| Compound | Symmetry | Method | Result |
|---|---|---|---|
| orthorhombic Sc6AlTe5 | Pbcn | ML-r2SCAN+rVV10 | ωp 2.8 eV |
| orthorhombic Ni5P2N | Pbam | ML-DFT-r2SCAN | ωp 3.3 eV |
| SrGa4Al3 | P4/mmm | ML-DFT-r2SCAN | ωp 5.5 eV |
| orthorhombic Y2Al2Ga | Ibam | ML-DFT-r2SCAN | ωp 3.0 eV |
| tetragonal Pt7TlGe2 | I4/mmm | ML-DFT-r2SCAN | ωp 4.3 eV |
| tetragonal ScHfFRh | P4mm | ML-DFT-r2SCAN | ωp 4.1 eV |
| trigonal RuRh4Pt7 | P-3m1 | ML-DFT-r2SCAN | ωp 6.9 eV |
| cubic ZrNiOsPt | F-43m | ML-DFT-r2SCAN | ωp 4.3 eV |
| Ta5Ga4Zn | P4/mmm | ML-DFT-r2SCAN | ωp 5.4 eV |
| hexagonal RhPt2Al6 | P-62m | ML-DFT-r2SCAN | ωp 5.9 eV |
| tetragonal Ca4HfNbSn2N2 | I-4m2 | ML-DFT-r2SCAN | ωp 2.7 eV |
| rhombohedral Sc4Ta2SbS7 | R3m | ML-r2SCAN+rVV10 | ωp 2.4 eV |
| orthorhombic ZrMoB | Cmcm | ML-DFT-r2SCAN | r2SCAN plasma frequency 4.8 eV |
| tetragonal Ti9Mn4Zn3In5Ir3 | P4mm | ML-DFT-r2SCAN | ωp 2.3 eV |
| tetragonal YAl8 | I4/mmm | ML-DFT-r2SCAN | ωp 6.4 eV |
| monoclinic ZrTaNi4 | C2/m | ML-DFT-r2SCAN | ωp 4.0 eV |